compound; method; predicted bandgap of the second layer [eV]
MgS0.9375Se0.0625/GaAs0.9375P0.0625 on In0.6875Al0.3125P(001); ML-HSE06 with spin–orbit coupling; 1.1